Rough figures, taken from calculations and perturbed at random

We ran approximate DFT-HSE06 on a Na-for-Zn substitution paired with an Ag-for-Zn substitution in zinc blende ZnS (remark: the host may rearrange around Ag_Zn–Na_Zn(+1)) and found that its binding energy (Ag_Zn^{+} + Na_Zn^{-} + h⁺ -> (Ag_Zn-Na_Zn)^{+}, positive = bound) is 0.5 eV.

We ran approximate DFT-HSE06 on O in an interstitial position paired with a substitutional B dopant in alpha-germanium and found that its binding energy (EF at the CBM, positive = bound) is 0.57 eV.

We ran approximate DFT-HSE06 on a missing O atom paired with a N-for-O substitution in HfZrO4 (HZO) [Pc] (compositionally ordered alloy) (remark: a level of N_O–v_O may be missing) and found that its binding energy (EF at midgap, positive = bound) is 0.81 eV.

We ran approximate DFT-HSE06 on a Si-for-Hf substitution paired with a Sc-for-Hf substitution in monoclinic hafnium oxide (remark: the host may rearrange around Sc_Hf–Si_Hf(+1)) and found that its (2+/+) double donor level above the valence band is 0.02 eV.

We ran approximate DFT-r2SCAN on Co_i migration in monoclinic zirconia (2+ charge state, unpaired electrons: 1) (remark: If the spin changes on the way, to 3 unpaired electrons, the barrier in r2SCAN could be as low as 2.90 eV; If the spin changes on the way, to 3 unpaired electrons, the barrier in HSE06 could be as low as 2.59 eV) and found that its barrier to migration in the [1 0 1] direction is 3.09 eV.

We ran approximate DFT-HSE06 on Mg on Si's site next to interstitial Na in alpha-quartz SiO2 [P3221] (remark: the host may rearrange around Mg_Si(0)) and found that its binding energy (neutral pair from neutral constituents, positive = bound) is 6.42 eV.

We ran approximate DFT-HSE06 on Be_i migration in rutile titanium dioxide (2+ charge state) and found that its barrier to migration in the [0 0 1] direction is 0.38 eV.

We ran approximate DFT-HSE06 on Si_i migration in bulk 2H-tungsten diselenide (2+ charge state) and found that its energy barrier for migration within the (0 0 1) plane is 0.73 eV.

We ran approximate DFT-HSE06 on a Cd-for-Ga substitution paired with a C-for-Ga substitution in wurtzite gallium nitride and found that its (+/0) donor level above the valence band is 0.66 eV.

When a N-for-O substitution paired with an Al-for-In substitution in bixbyite indium oxide is calculated with approximate DFT-HSE06, the binding energy (Al_In^{0} + N_O^{2+} -> (Al_In-N_O)^{2+}, positive = bound) is 0.36 eV.

We ran approximate DFT-r2SCAN on Sn_i migration in orthorhombic disilicon dinitride oxide (2+ charge state) and found that its barrier to migration in the [0 0 1] direction is 0.79 eV.

When H in an interstitial position paired with a F-for-O substitution in corundum (alumina) is calculated with approximate DFT-HSE06, the binding energy (F_O^{+} + H_i^{-} -> (F_O-H_i)^{0}, positive = bound) is 1.07 eV.